Calculated results with some random noise added

compound & system & functional & remark & migration barrier (in all three dimensions) [eV] \\
\hline
rhombohedral lanthanum aluminate & Hf interstitial migration, charge state +2, unpaired electrons: 2 & approximate r²SCAN & In HSE06 the form with 0 unpaired electrons is 0.05 eV lower, and its own barrier is 2.66 eV & 2.06 \\